ML-r2SCAN predicts that YCd on amorphous HfSiO4 (remark: a learned potential made the glass) has a unrelaxed work of separation of 2.3 J/m². an ML model of a dielectric-dependent hybrid + SOC gives Sr0.5Pb0.5SnO3/PbTiO3, coherently strained to (001)-oriented KNbO3 (remark: this method failed a lab check) an electron barrier from the first layer into the second of -0.5 eV.